Surrogate-model predictions

film of cubic Fe3O4(100) on tetragonal NdOCl(001) by estimated r2SCAN+rVV10 (remark: this method failed a lab check: work of separation) → ideal work of separation (W_sep) 0.76 J m-2
film of rhombohedral LiPb(10-11) on orthorhombic Ru2Si(010) by estimated r2SCAN+rVV10 → ideal work of separation (W_sep) 2.12 J m-2
film of cubic YbPd(111) on cubic SrF2(111) by estimated r2SCAN+rVV10 (remark: this method failed a lab check: work of separation) → ideal work of separation (W_sep) 0.83 J m-2
P-6m2 NbN(10-10) on P-3m1 Sb2Te(0001) by estimated r2SCAN+rVV10 → ideal work of separation (W_sep) 0.46 J m-2
film of hexagonal Ti5Si3(0001) on cubic AcH2(111) by estimated r2SCAN+rVV10 → ideal work of separation (W_sep) 2.41 J m-2
RuAl(110)/Ta2Si(112) interface by estimated r2SCAN+rVV10 (remark: this method has passed no lab check, and failed one on pairs that react) → separation work 4.23 J m-2
film of cubic Rh(100) on cubic DyH2(111) by estimated r2SCAN+rVV10 → ideal work of separation (W_sep) 3.43 J m-2
film of orthorhombic YGe(001) on orthorhombic FeP2(010) by estimated r2SCAN+rVV10 (remark: this method failed a lab check: work of separation) → ideal work of separation (W_sep) 1.81 J m-2
I4/mcm Mo5Ge3(101) on Pm-3m CuAu3(111) by estimated r2SCAN+rVV10 → ideal work of separation (W_sep) 2.75 J m-2
film of tetragonal IrO2(101) on cubic MgAu(111) by estimated r2SCAN+rVV10 → ideal work of separation (W_sep) 2.82 J m-2
film of tetragonal In(001) on orthorhombic YSi(111) by estimated r2SCAN+rVV10 → ideal work of separation (W_sep) 1.37 J m-2
film of cubic RuAl(110) on trigonal CaCd2As2(0001) by estimated r2SCAN+rVV10 (remark: this method failed a lab check: work of separation) → ideal work of separation (W_sep) 1.75 J m-2
Ni(111)/B-terminated TiB2(0001) interface by estimated r2SCAN+rVV10 (remark: this method has passed no lab check, and failed one on pairs that react) → separation work 5.3 J m-2
film of trigonal Ti6O(0001) on monoclinic Ta6S(001) by estimated r2SCAN+rVV10 → ideal work of separation (W_sep) 4.4 J m-2
film of hexagonal Tl(10-10) on tetragonal FePt(101) by estimated r2SCAN+rVV10 → ideal work of separation (W_sep) 1.99 J m-2
film of monoclinic CuAl(10-1) on tetragonal CuAlS2(110) by estimated r2SCAN+rVV10 (remark: this method failed a lab check: work of separation) → ideal work of separation (W_sep) 1.03 J m-2
film of tetragonal Cs2HgO2(110) on orthorhombic ScAlN2(100) [wurtzite (11-20)] by estimated r2SCAN+rVV10 → ideal work of separation (W_sep) 1.45 J m-2
film of tetragonal La2O2Te(103) on orthorhombic BaCu4S3(011) by estimated r2SCAN+rVV10 → ideal work of separation (W_sep) 1.1 J m-2
Fm-3m NbN(100) on P42/mnm IrO2(100) by estimated r2SCAN+rVV10 → ideal work of separation (W_sep) 3.93 J m-2
I4/mmm TaNi2(001) on Pa-3 PdSb2(100) by estimated r2SCAN+rVV10 → ideal work of separation (W_sep) 2.84 J m-2
film of cubic HfW2(111) on orthorhombic PtF4(010) by estimated r2SCAN+rVV10 (remark: this method failed a lab check: work of separation) → ideal work of separation (W_sep) 7.88 J m-2
film of cubic Co3O4(100) on orthorhombic ZnSb(100) by estimated r2SCAN+rVV10 → ideal work of separation (W_sep) 2.19 J m-2
film of cubic NbRh3(111) on cubic PrHg(111) by estimated r2SCAN+rVV10 → ideal work of separation (W_sep) 3.18 J m-2
film of tetragonal TiGa3(112) on orthorhombic Ni3B(011) by estimated r2SCAN+rVV10 → ideal work of separation (W_sep) 3.87 J m-2